ML-DFT-r2SCAN gives a MnAu₆Ta(1 1 1) slab (Fm3̄m, cubic) a F adsorption energy (r2SCAN) of -1.48 eV.